Rough figures, taken from calculations and perturbed at random.

For a pair made of oxygen incorporated on the phosphorus sublattice and interstitial hydrogen in zincblende InP, we find the approximate HSE metastable transition level ε(2+/+) measured down from the CBM to be about 0.36 eV.
For cubic BaSnO₃(110) on top of cubic Ca₂Ta₂O₇(110), we find the approximate r²SCAN+rVV10 separation work to be 1.5 J m-2.
Applied to a pair made of silicon incorporated on the hafnium sublattice and titanium incorporated on the hafnium sublattice in polar orthorhombic HfO₂ (Pca2₁, No. 29), approximate HSE gives the transition level ε(-/2-) measured from the VBM as 5.32 eV.
The approximate HSE value of the pair binding energy (positive = bound) for (Sn_Ga-Zn_Ga)⁺ formed from Sn_Ga⁺ + Zn_Ga⁰ for Sn on Ga's site next to Zn on Ga's site in InGaZnO4 (P2/m, an ordered alloy) is about 0.3 eV.
Question: For a pair made of tin incorporated on the gallium sublattice and an oxygen vacancy defect in InGaZnO₄ (P2/m, No. 10, compositionally ordered alloy), what is the pair binding energy (positive = bound) for (Sn_Ga-Vac_O)³⁺ formed from Sn_Ga⁺ + Vac_O²⁺ in approximate PBE0? Answer: about -1.9 eV.
For tetragonal Sr₂ZnN₂(110) with a hexagonal AuSn(101̄0) overlayer (remark: this method failed a lab check: a barrier's change between two metals on one substrate), the hole injection barrier expected from approximate r²SCAN+rVV10 with HSE06 band edges is 1.19 eV.
At the approximate HSE level, the pair binding energy (positive = bound) for neutral pair from neutral constituents for a pair made of nitrogen at a substitutional site and antimony at a substitutional site in diamond-cubic Ge (Fd3̄m, No. 227) is about 1.58 eV.
The unrelaxed work of adhesion for crystalline MoTiN₂ on an a-HfO₂ substrate (remark: a learned potential made the glass), according to approximate r²SCAN, is 1.90 J m-2.
Within the approximate r²SCAN approximation, the metastable transition level ε(5+/4+) measured from the VBM for a pair made of lanthanum incorporated on the zirconium sublattice and nitrogen incorporated on the oxygen sublattice in HfZrO₄ (Pc, No. 7, compositionally ordered alloy) (remark: La_Zr–N_O(+4) has rearranged away from the named sites; La_Zr–N_O(+4) may not be converged) takes the value about -0.06 eV.
The short answer is that the approximate HSE06 with spin–orbit coupling change in electron Schottky barrier height for sample 1 of the contact of amorphous Ni₀.₅₀Si₀.₅₀ on silicon with Si replaced by B at plane 3, site 1 (4 Si neighbours) is about 0.4 eV.
